Approximate values: calculated results with some random noise added.

The approximate HSE06 data give the charge-state transition level (2−/0) under the CBM for La on Zr's site next to Y on Hf's site in HfZrO4 (Pc, an ordered alloy) as about 4.7 eV.
The table lists the approximate r²SCAN lowest energy found at a separation of 4.64 Å relative to the nearest-neighbor pair (charge state -2) for N_{O}-Sr_{La} in rhombohedral AlLaO₃ (R3̄c, no. 167) as -0.22 eV.
The approximate r²SCAN vacancy formation energy (Evf) for migration of the Cu_{Ru}–v_{Ru} pair in Ru is about 2.98 eV.
As for diffusion of interstitial Sn in aluminum nitride (AlN) (net charge +4) (remark: r2SCAN's barrier changed by -0.40 eV from the smaller supercell to the larger, so it may not be converged in the cell's size; In r2SCAN a form with the displaced host atom further from the guest, or the host further rearranged, lies up to 0.5 eV below the lowest compact form), the migration energy barrier Em parallel to the (0 0 1) plane with approximate HSE06 comes out at about 2.7 eV.
